Estimated by a model fitted to DFT

When diffusing Cr interstitials with charge +3 in YF3 (orthorhombic) is calculated with surrogate r2SCAN, the rate-limiting migration barrier is 1.86 eV. We ran ML-estimated r2SCAN on interstitial La, q = +3 in SiGe (F-43m) (ordered zinc-blende) and found that its diffusion barrier is 1.51 eV. We ran surrogate r2SCAN meta-GGA on vanadium diffusing interstitially in α-quartz SiO2 (3+ charge state) and found that its migration barrier is 0.56 eV. When As on interstitial sites carrying total charge -1 in ZrO2 (P42/nmc) (tetragonal) is calculated with surrogate r2SCAN, the energy barrier for diffusion (excluding formation) is 0.99 eV.